Estimates for ideal, clean interfaces

Fm-3m TbTe(100) on Im-3m Ra(110) / ML-estimated r²SCAN+rVV10 / ideal work of separation 0.8 J/m²
face-centered cubic Al (100) with a hexagonal NbB2 (10-11) overlayer / ML-estimated r²SCAN+rVV10 / ideal work of separation 2.4 J/m²